CsNaSnBr6 (P312)
functional: ML-r²SCAN+rVV10
conduction-band effective mass: 1.24 m0